The (11-20) surface of Bi6WO12 in R-3 (from the bulk band edges) was studied in ML-HSE06 hybrid DFT, where its ionization energy equals 5.18 eV. Within ML-r2SCAN+rVV10, 2L-KHf₃H₃O₃ (remark: this method failed a lab check) is found to have a work of separation W_sep of 0.429 J/m². Within ML-HSE06 hybrid DFT, C₁₂H₁₅ClN₄O₃ in P-1, #2 is found to have an estimated electronic band gap of 3.44 eV. Within ML-DFT (PBEsol), MgNb6La in I4/mmm is found to have an electrical resistivity at 300 K of 52 μΩ cm. Cl₆NiW in Cm, #8 was studied in ML-r2SCAN+U+rVV10, where its E_f equals -0.98 eV per atom. AgMg₇Pd₂ in P3m1, #156 was studied in ML-r2SCAN meta-GGA, where its estimated electronic band gap equals 0.00 eV. Within ML-r2SCAN meta-GGA, IrSc₄Si₄TcV₆ in I4/mcm, #140 is found to have a G-modulus of 76 GPa. Within ML-r2SCAN meta-GGA, Tl4Ca3O9 in Cm is found to have a static ε_r of 22.9.